Estimates, from a fitted model

ML-estimated Debye temperature [kelvin]
Sr$_{0.92}$Ni$_{4}$Sb$_{5.16}$Si$_{6.84}$ 360
CSc$_{2}$Tl (#194) 340
Mo$_{5}$P$_{0.19}$B$_{2.81}$ 560
MgNi$_{2}$O$_{8}$P$_{2}$ 610
H$_{6}$HfO$_{10}$Ta$_{2}$ 370
BaKP 200
Ir0.58Ni0.36S1.6O0.4 320
B$_{3}$Gd$_{5}$O$_{12}$ 430
Al$_{6}$Cu$_{6}$Pd$_{5}$Zn$_{6}$ 310
AuIS$_{2}$ 140
CaNb12Al2Fe12Si23 580
Sr$_{2}$BaS$_{0.1}$W$_{0.9}$O$_{6}$ 320
Mn$_{0.55}$Al$_{0.45}$Ni$_{3}$ 450
Rh2.94Ge0.285Si0.015Al0.76 340
Re$_{3}$Ge$_{6.8}$Ga$_{0.2}$ 430
Al$_{4}$Ni 490